Surrogate-model predictions (not first-principles results):

Formula; Functional; Remark; Work of separation [J m-2]
Cu(001) on WB(112) (α-MoB structure); ML-r2SCAN+rVV10; this method failed a lab check; 3.58
Nb(110) on N-ended TaN(0001) (tungsten carbide structure); ML-r2SCAN+rVV10; this method failed a lab check; 6.29
VSi2(0001)–Ru(0001) interface; ML-r2SCAN+rVV10; this method failed a lab check; 5.12
K-ended KMgF3(001)–TiN(001) interface; ML-r2SCAN+rVV10; this method failed a lab check; 0.31
W(110) on LaInO3(001) (orthorhombic perovskite structure); ML-r2SCAN+rVV10; this method failed a lab check; 2.84
SnO2-ended BaSnO3(001)–V(110) interface; ML-r2SCAN+rVV10; this method failed a lab check; 3.57
Al(001) on W5Si3(101) (W5Si3 structure); ML-r2SCAN+rVV10; this method failed a lab check; 3.23
MoSi2(101)–Rh(001) interface; ML-r2SCAN+rVV10; this method failed a lab check; 5.10
V-ended V3Si(111)–TiAl(101) interface; ML-r2SCAN+rVV10; this method failed a lab check; 3.71
Ir(111) on HfC(001) (rock salt structure); ML-r2SCAN+rVV10; this method failed a lab check; 3.53
polar orthorhombic hafnia-structured ZrO2(210)–Sb(0001) interface; ML-r2SCAN+rVV10; this method failed a lab check; 0.47
NiAl(110) on InTaO4(010) (wolframite structure); ML-r2SCAN+rVV10; this method failed a lab check; 1.49
Sb(0001) on ThO2(110) (fluorite structure); ML-r2SCAN+rVV10; this method failed a lab check; 0.40
Sr-ended SrVO3(001)–Mo(110) interface; ML-r2SCAN+rVV10; this method failed a lab check; 1.26
Cd(0001) on SrO(001) (rock salt structure); ML-r2SCAN+rVV10; this method failed a lab check; 0.67
BiOCl(001)–Re(0001) interface; ML-r2SCAN+rVV10; this method failed a lab check; 0.56
Mo2N(001)–TiAl(101) interface; ML-r2SCAN+rVV10; this method failed a lab check; 3.71
MgTiO3(0001)–Sr(111) interface; ML-r2SCAN+rVV10; this method failed a lab check; 1.74
rutile-structured TiO2(110)–NiAl(110) interface; ML-r2SCAN+rVV10; this method failed a lab check; 1.25
PtCoO2(11−20)–Sr(001) interface; ML-r2SCAN+rVV10; this method failed a lab check; 2.90
Ca-ended CaTiO3(010)–CuAu(101) interface; ML-r2SCAN+rVV10; this method failed a lab check; 0.89
Au(001) on KCl(110) (rock salt structure); ML-r2SCAN+rVV10; this method failed a lab check; 0.45
KBr(001)–Pt(001) interface; ML-r2SCAN+rVV10; this method failed a lab check; 0.63
Nb(110) on Ca-ended CaZrO3(010) (orthorhombic perovskite structure); ML-r2SCAN+rVV10; this method failed a lab check; 1.47
La(001) on TeO2(101) (paratellurite structure); ML-r2SCAN+rVV10; this method failed a lab check; 4.62
Ti-ended Ti2SnC(0001)–CuZn(110) interface; ML-r2SCAN+rVV10; this method failed a lab check; 4.01
BeO(11−20)–Cu(001) interface; ML-r2SCAN+rVV10; this method failed a lab check; 0.69
S-ended Ti2SC(0001)–Ba(110) interface; ML-r2SCAN+rVV10; this method failed a lab check; 2.15
Bi2O3(010)–Cu3Au(111) interface; ML-r2SCAN+rVV10; this method failed a lab check; 0.69
Pt(001) on Y2Si2O7(110) (thortveitite structure); ML-r2SCAN+rVV10; this method failed a lab check; 1.20
TiC(001)–Cu3Au(111) interface; ML-r2SCAN+rVV10; this method failed a lab check; 2.29
LaPO4(010)–Ag(001) interface; ML-r2SCAN+rVV10; this method failed a lab check; 0.51